Surrogate-model predictions

At the estimated HSE06 level, the lutetium–vacancy complex (Lu(Hf)–Vac(O)) in ferroelectric orthorhombic hafnium oxide (remark: shallow levels aren't counted) shows a transition level below conduction band (+2/+1) of 5.73 eV.